Estimates, from a fitted model

For each compound: ML-estimated Youngs modulus [GPa]; ML-estimated polycrystalline shear modulus [GPa]
Sb₂Se₂.₉S₀.₁: 34 14.0
As5 La4 Tl2: 78 31.5
C1 Cd4: 63 23.8
Sm3 Zr1: 55 21.5
Gd₀.₈₅Ce₀.₁₅Ni₃: 140 54
Lu2 N3: 240 97
Cr1 K1: 14 5.5
Ti₀.₅Mo₀.₅C: 500 211
NdCu2P2: 140 56
K4IrO4: 42 15.9
Ag1 C2 Fe2: 180 70
Au1 Fe1 Pd1: 140 50
C1 Se1 Ti2: 260 108
P9 Pt11 (I4/m, no. 87): 130 45.8
Ag2 Nb2 O13 Rb2 Sm4: 120 48.2
Hf2BRh6: 310 120
Ni2.98Pd0.06Al0.88Ta0.08: 220 81
Cs0.9K0.1: 2.1 0.82
Ge2 Mg1 O5 (Cmcm, no. 63): 230 84
Ni₀.₄Fe₀.₆N₀.₉₁: 180 67
TiZrMoC3: 440 181
Ti₀.₃W₀.₇C: 521 223
Mo₃.₇₆Sb₀.₂₄H₈N₂O₁₃: 38 14.5
Mg₀.₇Ti₂.₆₀₄Al₀.₆₈Si₀.₀₁₆: 140 53